Surrogate-model predictions

Within ML-estimated r2SCAN+rVV10, P63/mmc AlTi4N3(0001) on R-3c CaCO3(0001) (remark: this method failed a lab check: work of separation) is found to have an interface separation energy of 1.68 J/m^2. Within ML-estimated r2SCAN+rVV10, hexagonal ZrB2(0001) on a cubic NaCl(110) substrate (remark: this method failed a lab check: work of separation) is found to have an interface separation energy of 0.87 J/m^2. cubic GaN(110) on a cubic ZnAl2O4(110) substrate was studied in ML-estimated r2SCAN+rVV10, where its interface separation energy equals 1.89 J/m^2. orthorhombic Ca3VN3(100) on a corundum-type Cr2O3(01-12) substrate was studied in ML-estimated r2SCAN+rVV10, where its interface separation energy equals 1.86 J/m^2. Within ML-estimated r2SCAN+rVV10, cubic NbN(100) on a tetragonal Zr9S2(001) substrate is found to have an interface separation energy of 3.21 J/m^2. L21 Co2FeGa(100) on a cubic HfRu(100) substrate was studied in ML-estimated r2SCAN+rVV10, where its interface separation energy equals 4.79 J/m^2. tetragonal Hf2Si(211) on a cubic ZrRu(110) substrate was studied in ML-estimated r2SCAN+rVV10, where its interface separation energy equals 4.07 J/m^2. Within ML-estimated r2SCAN+rVV10, Pmmn Ag3Sn(001) on P4/mmm CuAu(001) is found to have an interface separation energy of 2.6 J/m^2. cubic LaSn3(111) on a hexagonal Zr(0001) substrate was studied in ML-estimated r2SCAN+rVV10, where its interface separation energy equals 2.63 J/m^2. pyrite-type PdAs2(100) on a cubic LaRu2(100) substrate was studied in ML-estimated r2SCAN+rVV10, where its interface separation energy equals 2.83 J/m^2. Pm-3m VIr3(100) on Fm-3m TaN(100) was studied in ML-estimated r2SCAN+rVV10, where its interface separation energy equals 4.39 J/m^2. rhombohedral RbTbS2(0001) on a cubic CaSe(100) substrate was studied in ML-estimated r2SCAN+rVV10, where its interface separation energy equals 0.18 J/m^2. Within ML-estimated r2SCAN+rVV10, NaCl-type LuN(100) on an orthorhombic CdP2(100) substrate is found to have an interface separation energy of 0.74 J/m^2. Within ML-estimated r2SCAN+rVV10, hcp Er(0001) on a hexagonal YCu5(10-10) substrate is found to have an interface separation energy of 3.03 J/m^2. cubic ZrRh3(111) on a tetragonal ZnF2(101) substrate was studied in ML-estimated r2SCAN+rVV10 (remark: this method failed a lab check: work of separation), where its interface separation energy equals 1.53 J/m^2. Within ML-estimated r2SCAN+rVV10, rhombohedral KHoS2(10-14) on a tetragonal Pb2ZrTiO6(110) [perovskite (100)] substrate is found to have an interface separation energy of 1.49 J/m^2. Within ML-estimated r2SCAN+rVV10, cubic NiAl(110) on a B2 LiTl(100) substrate is found to have an interface separation energy of 1.56 J/m^2. orthorhombic MgGeN2(100) on a trigonal MgI2(01-11) substrate was studied in ML-estimated r2SCAN+rVV10, where its interface separation energy equals 0.74 J/m^2. I4/mcm CoSn2(100) on F-43m BeS(110) was studied in ML-estimated r2SCAN+rVV10 (remark: this method failed a lab check: work of separation), where its interface separation energy equals 0.37 J/m^2. Cmcm YSi(001) on R-3m PtCoO2(0001) was studied in ML-estimated r2SCAN+rVV10, where its interface separation energy equals 5.04 J/m^2. tetragonal AlInP2(100) [zincblende (110)] on a cubic SiC2N4(110) substrate was studied in ML-estimated r2SCAN+rVV10, where its interface separation energy equals 0.54 J/m^2. a Re(0001) coating on B-terminated Mo2B(001) (CuAl2 structure) was studied in ML-estimated r2SCAN+rVV10 (remark: this method has passed no lab check, and failed one on pairs that react), where its work of interfacial separation per unit area equals 5.42 J/m^2. hexagonal Li3P(10-10) on a trigonal Li2CeP2(10-11) substrate was studied in ML-estimated r2SCAN+rVV10, where its interface separation energy equals 0.88 J/m^2. Within ML-estimated r2SCAN+rVV10, bct In(101) on a rhombohedral RbErO2(10-14) substrate (remark: this method failed a lab check: work of separation) is found to have an interface separation energy of 0.67 J/m^2. Within ML-estimated r2SCAN+rVV10, P6/mmm YCo5(10-10) on P-3m1 MgCl2(0001) (remark: this method failed a lab check: work of separation) is found to have an interface separation energy of 0.39 J/m^2. Within ML-estimated r2SCAN+rVV10, P63/mmc Hf(0001) on P-4m2 Ga2AsP(100) [zincblende (110)] (remark: this method failed a lab check: work of separation) is found to have an interface separation energy of 2.9 J/m^2. Within ML-estimated r2SCAN+rVV10, Cu(111) on ReB2(11−20) (rhenium diboride structure) (remark: this method has passed no lab check, and failed one on pairs that react) is found to have a work of interfacial separation per unit area of 3.88 J/m^2. Within ML-estimated r2SCAN+rVV10, TaN(10-10) [P-6m2] on a CrB-type NiB(110) substrate is found to have an interface separation energy of 2.13 J/m^2. cubic GeTe(110) on a tetragonal La2O2Te(103) substrate was studied in ML-estimated r2SCAN+rVV10, where its interface separation energy equals 0.54 J/m^2. Im-3m Ta(110) on P6322 BaAl2O4(0001) was studied in ML-estimated r2SCAN+rVV10 (remark: this method failed a lab check: work of separation), where its interface separation energy equals 1.75 J/m^2. Pm-3m Ti3AlC(100) on F-43m LiAlGe(110) was studied in ML-estimated r2SCAN+rVV10 (remark: this method failed a lab check: work of separation), where its interface separation energy equals 2.33 J/m^2. Pm-3m TbHg(111) on Cmcm BaPd(010) was studied in ML-estimated r2SCAN+rVV10, where its interface separation energy equals 1.39 J/m^2.